At the ML-HSE06 with spin–orbit coupling level, Ge/InAs0.25P0.75 on ZnTe(001) (remark: this method failed a lab check) shows an Ec(second layer) - Ec(first layer) of 0.22 eV.